Surrogate-model predictions

IrO₂(110) [P4₂/mnm] on a CdSe(110) [F-43m] substrate by estimated r2SCAN+rVV10 (remark: this method failed a lab check: work of separation) -> work of separation 1 J/m²
Mo₅Si₃(110) [I4/mcm] on a V₃Sb(110) [Pm-3n] substrate by estimated r2SCAN+rVV10 -> work of separation 5.39 J/m²
Pbam Ti9Se2(010) on Cmcm ZrSi(001) by estimated r2SCAN+rVV10 -> work of separation 2.32 J/m²
Hf₃AlN(021) [Cmcm] on a NaScO₂(0001) [R-3m] substrate by estimated r2SCAN+rVV10 (remark: this method failed a lab check: work of separation) -> work of separation 0.7 J/m²
AlAs(111)A [F-43m] on a CdS(111)A [F-43m] substrate by estimated r2SCAN+rVV10 -> work of separation 1.18 J/m²
Si₂N₂O(100) [Cmc2₁] on a Sr₃P₂O₈(01-12) [R-3m] substrate by estimated r2SCAN+rVV10 -> work of separation 2.18 J/m²
BiVO₄(010) [Pbcn] on a RhF₃(01-12) [R-3c] substrate by estimated r2SCAN+rVV10 -> work of separation 1.54 J/m²
Tl(0001) on LaOCl(001) (matlockite structure) by estimated r2SCAN+rVV10 (remark: this method failed a lab check: a work of adhesion's change between two substrates) -> work of separation 0.34 J/m²
Hf(0001) [P6₃/mmc] on an AlB₂(10-11) [P6/mmm] substrate by estimated r2SCAN+rVV10 -> work of separation 4.46 J/m²
Be(0001) [P6₃/mmc] on a Mo₅Ge₃(110) [I4/mcm] substrate by estimated r2SCAN+rVV10 -> work of separation 3.8 J/m²
LaSF(001) [P4/nmm] on a LaOS(111) [Cmce] substrate by estimated r2SCAN+rVV10 -> work of separation 0.56 J/m²
FeCo(110) [Pm-3m] on an AlP(100) [F-43m] substrate by estimated r2SCAN+rVV10 (remark: this method failed a lab check: work of separation) -> work of separation 2.52 J/m²
YPt₃(110) [Pm-3m] on a VB(001) [Cmcm] substrate by estimated r2SCAN+rVV10 -> work of separation 4.88 J/m²
Im-3m W(110) on P4/nmm PrOBr(001) by estimated r2SCAN+rVV10 (remark: this method failed a lab check: work of separation) -> work of separation 0.52 J/m²
Mo₅Si₃(101) [I4/mcm] on a SrCu₂O₂(100) [I4₁/amd] substrate by estimated r2SCAN+rVV10 (remark: this method failed a lab check: work of separation) -> work of separation 2.07 J/m²
MgCu₂(111) [Fd-3m] on a Cr(111) [Im-3m] substrate by estimated r2SCAN+rVV10 -> work of separation 3.25 J/m²
CaTiO₃(001)/W(110) interface by estimated r2SCAN+rVV10 (remark: this method failed a lab check: a work of adhesion's change between two substrates) -> work of separation 1.9 J/m²
LiTa₃O₈(110) [C2/c] on a TiO₂(101) [I4₁/amd] substrate by estimated r2SCAN+rVV10 -> work of separation 0.43 J/m²
Pt₃Ge(101) [I4/mcm] on a CuAlSe₂(103) [I-42d] substrate by estimated r2SCAN+rVV10 (remark: this method failed a lab check: work of separation) -> work of separation 1.61 J/m²
Tl(0001) [P6₃/mmc] on a Ni₂B(110) [I4/mcm] substrate by estimated r2SCAN+rVV10 -> work of separation 2.4 J/m²
V-ended VB₂(0001)/Ag(001) interface by estimated r2SCAN+rVV10 (remark: this method has passed no lab check, and failed one on pairs that react) -> work of separation 3.18 J/m²
TaN(100) [Fm-3m] on a NbSe₃(10-1) [P2₁/m] substrate by estimated r2SCAN+rVV10 -> work of separation 1.14 J/m²
Sr-ended SrZrO₃(101)/V(110) interface by estimated r2SCAN+rVV10 (remark: this method failed a lab check: a work of adhesion's change between two substrates) -> work of separation 1.71 J/m²
Nb₃S₄(11-20) [P6₃/m] on a TaAs(001) [I4₁md] substrate by estimated r2SCAN+rVV10 -> work of separation 2.46 J/m²